Note: every value here is a machine-learned estimate of the named method's result; none was calculated or measured. Some random noise has been added.

For CoAl(110) on ZrSi(111) (FeB structure) with H at 10.0 atoms per nm² where the two meet (remark: this method has passed no lab check, and failed one on pairs that react), the ML-r2SCAN+rVV10 work of adhesion (energy per area to part the interface into relaxed surfaces, leaving the impurity where the energy is lower) is 2.07 J/m2.
The ML-HSE06 data give the pair dissociation energy (energy needed to split the neutral pair into isolated neutral defects) for the nearest-neighbour pair of C at a site normally held by Te and the Hf-on-Te substitution in monolayer MoTe2 as 0.49 eV.
The ML-r2SCAN+rVV10 value of the film-substrate work of separation (including relaxation, with the impurity remaining on the surface where it is more stable) for an overlayer of Bi(0001) on baddeleyite-type ZrO2(001) with 7.5e14 Al atoms per square centimetre at the buried interface (remark: this method failed a lab check: a work of adhesion's change between two substrates) is about 1.0 J/m².
The ML-r2SCAN number for the interface segregation energy (referenced to the dopant inside the semiconductor, negative if the best interface site attracts it) of interstitial Au at the plane of contact between ZrW2 and Si(001) (remark: an idealized interface) is -3.23 eV.
The work of separation (relaxed separated slabs minus the joined interface, per unit area, with the impurity on its preferred side) that ML-r2SCAN+rVV10 assigns to baddeleyite-type ZrO2(111) coated with Ir(111), with 0.44 ML of S at the boundary (remark: this method failed a lab check: a work of adhesion's change between two substrates) is 0.56 J/m².
Question: For Ge containing Ga at a site normally held by Ge and substitutional Zn as nearest neighbours (remark: all defects neutral), what is the defect-defect binding energy in ML-HSE06? Answer: about 0.18 eV.
The ML-HSE06 complex binding energy (sum of the two neutral formation energies minus that of the neutral pair) for the first-neighbour pair formed by the Ti_Si substitutional defect and Be on a host lattice site in Si (Fd-3m) is 0.9 eV.
The entry for the Ti interstitial at the interface of amorphous Ta0.7La0.3O2.2 on Si(001) (remark: an idealized interface; a learned potential made the glass) records the ML-r2SCAN dopant segregation energy (positive if the dopant prefers the semiconductor interior to every interface site) as -1.1 eV.
For the neutral-state binding energy of the defect formed when the V_F defect captures Ag at an interstitial site in CaF2, ML-HSE06 yields about 1.4 eV.
Result for the S_i defect at the buried interface of YZn3 (relaxed from COD 2106397)-covered Si(110) (remark: an idealized interface), ML-r2SCAN level, interfacial segregation energy (energy at the preferred interface site, taking the semiconductor interior as zero): -2.9 eV.
The ML-HSE06 value of the complex binding energy (sum of the two neutral formation energies minus that of the neutral pair) for Ni at a site normally held by Ge and vanadium at a site normally held by Ge in adjacent positions in the rutile GeO2 lattice is 3.04 eV.
In this work, the segregation energy (negative when the best interface site is more stable than a site inside the semiconductor) for one B atom in an interstitial position sitting between the ZrH film and the Si(110) surface (remark: an idealized interface) at the ML-r2SCAN level is -4.01 eV.
The ML-r2SCAN+rVV10 value of the relaxed separation work for the W(110)/V-ended A15-type V3Si(001) stack with a sheet density of 1.0e15 N atoms per cm² between the layers (remark: this method has passed no lab check, and failed one on pairs that react) is 4.36 J/m².
For fluorite-type CaF2(111) covered first with 4.5 atoms/nm² of H and then with Ag(001) (remark: this method failed a lab check: a work of adhesion's change between two substrates), the ML-r2SCAN+rVV10 relaxed work of adhesion is 0.20 J/m2.
Turning to the In-on-Si substitution at the plane of contact between SrSi and Si(110) (remark: an idealized interface), the ML-r2SCAN minimum segregation energy (interface minus semiconductor interior, at the most favourable site) amounts to -1.3 eV.
Applied to one Ru atom in an interstitial position at the junction of HfRh and Si(001) (remark: an idealized interface), ML-r2SCAN gives the segregation energy (negative when the best interface site is more stable than a site inside the semiconductor) as -2.9 eV.
For ZnTe with interstitial vanadium sitting right next to the N_Te substitutional defect, the neutral binding energy (referenced to the two isolated neutral defects, positive if pairing is favoured) expected from ML-HSE06 is 3.1 eV.
In ML-HSE06, the binding energy of the added interstitial associated with the vacancy-dopant cluster Se4V in germanium after capturing interstitial Hf (remark: all defects neutral) is about 2.5 eV.
